Read every value below as a machine-learned estimate of what the stated method would give, not as a calculation or measurement. Some random noise has been added.

The value we adopt for the ML-r2SCAN+rVV10 relaxed film-substrate work of separation of a layer of Pd(111) on a substrate of MoC(10-10) with chlorine at a coverage of 0.58 ML sandwiched between them (remark: this method has passed no lab check, and failed one on pairs that react) is 0.8 J m-2.
Using ML-HSE06, we find that the binding energy of the complex (> 0 is attractive) for neutral defects for a pair made of N replacing O and the N interstitial in rutile SnO₂ (P4₂/mnm) is 2.78 eV.
The short answer is that the ML-r2SCAN work of separation after relaxation for Mo(110) on Sc2O3(110) with 8.8 atoms of hydrogen per square nanometre between them (remark: not checked against measurements) is about 0.9 J m-2.
ML-HSE06 binding energy for neutral defects (energy cost of separating the pair) for the H_S-F_i complex in 2H-WS2 (P6_3/mmc): 2.2 eV.
For the Ag(111)/α-cristobalite-structured SiO2(111) junction incorporating boron at 2.9 atoms per nm² (remark: this method failed a lab check: a work of adhesion's change between two substrates), we find the ML-r2SCAN+rVV10 relaxed work of separation to be 0.78 J m-2.
The ML-r2SCAN number for the work of adhesion (energy per area to part the interface into relaxed surfaces, leaving the impurity where the energy is lower) of Sb(0001) bonded to GaN(11-20) with carbon at 1.43 monolayer coverage in between (remark: not checked against measurements) is 0.1 J m-2.
In the ML-HSE06 description of the W(i)–N(i) center in α-Ge, the binding energy of the complex (positive if bound) for neutral pair from neutral constituents is 2.51 eV.
Question: For the K(110)-on-TiC(110) interface carrying hydrogen at a dose of 5.9e14 cm^-2 (remark: not checked against measurements), what is the relaxed separation energy per unit area in ML-r2SCAN? Answer: 0.77 J m-2.
At the ML-r2SCAN level, the solute segregation energy (energy with the dopant at its preferred interface site less that with it in the semiconductor) for one titanium atom in an interstitial position at the Ge(100) face beneath a layer of TaNi2Ga (relaxed from COD 1522471) (remark: an idealized interface) is -3.0 eV.
For the E_bind for neutral pair from neutral constituents (energy cost of separating the pair) for As on Zn's site next to Si on Zn's site in zinc-blende ZnSe (F-43m), the ML-HSE06 value is about 1.0 eV.
Result for the scandium–cobalt complex (Sc_Si–Co_i) in Si (silicon), ML-HSE06 level, E_bind (positive = bound) for neutral defects: about 1.6 eV.
Note that the ML-HSE06 pairing energy for neutral defects (positive = bound) for Sn on Si's site next to interstitial Nb in diamond cubic Si (Fd-3m) is 0.5 eV.
For a Fe<sub>Si</sub>-Au<sub>i</sub> pair in zircon-type ZrSiO<sub>4</sub>, the ML-HSE06 association energy for neutral defects (positive means attraction) is 1.3 eV.
